Estimates, from a fitted model

# ML-estimated energy gap [eV]; ML-estimated bulk modulus [GPa]; ML-estimated Debye temperature [K]
Cu3NbS2.9Se1.1 (P-43m), 2.38 44.3 281
MoPr3O6H3, 1.82 94 345
BiAgO2, 2.15 63 192
Bi0.88Dy0.12VO4, 2.67 80 316
RbAsS2, 2.41 14.4 165
Sr4Na0.6Cu1.4O7, 1.45 96 392
Ga3Ni5O9F, 3.83 189 544
Hg0.9Zn0.1S (P6_3mc), 1.12 58 164
Pb5Se2I6, 1.92 19.9 117
K2Ge3(SbS5)2, 2.38 19.7 207
BiKTe2, 0.58 28.4 166
Ga0.73In0.27P, 2.20 82 395
Sc0.38Zr0.3F3.62, 5.93 25.0 309
AuCl7O19Zn3, 3.44 19.3 218
Mn0.9Ge0.1O, 3.59 142 487
Dy2W0.04Te3.96O11, 3.60 60 289